Q: What does ML-r2SCAN+rVV10 give for amorphous Se-Ge-As (43 at.% Ge and 8 at.% As, balance Se) (remark: a learned potential made the glass)?
A: The ΔE_form is -0.11 eV per atom.

Task: estimate the ML-DFT (r2SCAN) result for amorphous MgW (atomic ratio Mg:W = 70:30) (remark: a learned potential made the glass).
Answer: ΔE_form 0.34 eV per atom

Q: What does ML-DFT (r2SCAN) give for amorphous Fe-P-Zr (9 at.% P and 5 at.% Zr, balance Fe) (remark: a learned potential made the glass)?
A: The ΔE_form is -0.02 eV per atom.

Q: What does ML-DFT (r2SCAN) give for amorphous CrLa (atomic ratio Cr:La = 80:20) (remark: a learned potential made the glass)?
A: The ΔE_form is 0.44 eV per atom.

Q: What does ML-DFT (r2SCAN) give for amorphous Ta30Ni51Ti19 (remark: a learned potential made the glass)?
A: The ΔE_form is -0.18 eV per atom.

Q: What does ML-DFT (r2SCAN) give for amorphous NiY (atomic ratio Ni:Y = 75:25) (remark: a learned potential made the glass)?
A: The ΔE_form is -0.21 eV per atom.

Task: estimate the ML-r2SCAN+rVV10 result for amorphous As43Zn19Te38 (remark: a learned potential made the glass).
Answer: ΔE_form -0.05 eV per atom

Task: estimate the ML-r2SCAN+rVV10 result for amorphous AsTe (atomic ratio As:Te = 25:75) (remark: a learned potential made the glass).
Answer: ΔE_form 0.13 eV per atom

Task: estimate the ML-r2SCAN+rVV10 result for amorphous Ge-Se-Te-S (24 at.% Se, 19 at.% Te and 13 at.% S, balance Ge) (remark: a learned potential made the glass).
Answer: ΔE_form -0.09 eV per atom

Task: estimate the ML-r2SCAN+rVV10 result for amorphous tin silicon aluminum oxide (Si/(Sn+Si+Al) = 0.42, Al/(Sn+Si+Al) = 0.12) (remark: a learned potential made the glass).
Answer: ΔE_form -2.36 eV per atom

Task: estimate the ML-DFT (r2SCAN) result for amorphous Co33Ni32W26Ta9 (remark: a learned potential made the glass).
Answer: ΔE_form 0.16 eV per atom

Task: estimate the ML-r2SCAN+rVV10 result for amorphous tantalum magnesium oxide (Mg/(Ta+Mg) = 0.42) (remark: a learned potential made the glass).
Answer: ΔE_form -3.05 eV per atom